Estimated by a model fitted to DFT

ScB2(11-20) (P6/mmm)/DyCl3(010) (Cmcm) / estimated r2SCAN+rVV10 (remark: this method failed a lab check: work of separation) / work of separation 0.81 J/m²
Nb3B4(101) (Immm)/Ba2ZnAs2(110) (Ibam) / estimated r2SCAN+rVV10 (remark: this method failed a lab check: work of separation) / work of separation 1.85 J/m²
Pnma Ir2Si(100) on P63/mmc AlTi4N3(0001) / estimated r2SCAN+rVV10 / work of separation 5.89 J/m²
Rb2ZnCl4(010) (Pnma)/KTbS2(10-11) (R-3m) / estimated r2SCAN+rVV10 / work of separation 0.38 J/m²
film of Ni(111) on TiSi-terminated Ti5Si3(0001) / estimated r2SCAN+rVV10 (remark: this method has passed no lab check, and failed one on pairs that react) / work of separation 4.3 J/m²
R32 Ni3Se2(01-12) on Fm-3m Cu(111) / estimated r2SCAN+rVV10 / work of separation 1.35 J/m²
film of Ag(001) on baddeleyite-type HfO2(−111) / estimated r2SCAN+rVV10 (remark: this method failed a lab check: a work of adhesion's change between two substrates) / work of separation 0.82 J/m²
CuAl(001) (C2/m)/LuS(100) (Fm-3m) / estimated r2SCAN+rVV10 / work of separation 1.94 J/m²
WC(10-11) (P-6m2)/TiSe(10-10) (P63/mmc) / estimated r2SCAN+rVV10 / work of separation 2.71 J/m²
IrSi(101) (Pnma)/YbPd(111) (Pm-3m) / estimated r2SCAN+rVV10 / work of separation 3.19 J/m²
K2PtCl4(001) (P4/mmm)/CdS(10-10) (P63mc) / estimated r2SCAN+rVV10 / work of separation 0.28 J/m²
HfC(100) (Fm-3m)/RbTmS2(10-11) (R-3m) / estimated r2SCAN+rVV10 (remark: this method failed a lab check: work of separation) / work of separation 0.53 J/m²
YNbO4(22-1) (C2/c)/RbLaO2(0001) (R-3m) / estimated r2SCAN+rVV10 / work of separation 0.39 J/m²
Pm-3m TaIr3(110) on P63/mmc YSF(10-10) / estimated r2SCAN+rVV10 (remark: this method failed a lab check: work of separation) / work of separation 1.78 J/m²
I4/mmm WSi2(110) on I4/mmm In(101) / estimated r2SCAN+rVV10 / work of separation 1.8 J/m²
film of Ga(010) on LiTaO3(10−10) / estimated r2SCAN+rVV10 (remark: this method failed a lab check: a work of adhesion's change between two substrates) / work of separation 0.74 J/m²
Ta2AlC(0001) (P63/mmc)/Mo3Ga(100) (Pm-3n) / estimated r2SCAN+rVV10 / work of separation 4.96 J/m²
SrTiO3(100) (Pm-3m)/ScAuSn(110) (F-43m) / estimated r2SCAN+rVV10 / work of separation 1.61 J/m²
CoSi(100) (P213)/MnF2(100) (P42/mnm) / estimated r2SCAN+rVV10 (remark: this method failed a lab check: work of separation) / work of separation 0.67 J/m²
P4/mmm NbIr(101) on Pm-3m ScPd3(100) / estimated r2SCAN+rVV10 / work of separation 3.79 J/m²
YZn(100) (Pm-3m)/Cr3C2(001) (Pnma) / estimated r2SCAN+rVV10 / work of separation 3.33 J/m²
film of Sb(0001) on BaO-terminated BaZrO3(001) / estimated r2SCAN+rVV10 (remark: this method failed a lab check: a work of adhesion's change between two substrates) / work of separation 0.33 J/m²
Fm-3m HfB12(100) on P63mc CdSe(11-20) / estimated r2SCAN+rVV10 (remark: this method failed a lab check: work of separation) / work of separation 1.15 J/m²
P42/nmc HfO2(001) on Pnma LaAsTe(001) / estimated r2SCAN+rVV10 / work of separation 0.87 J/m²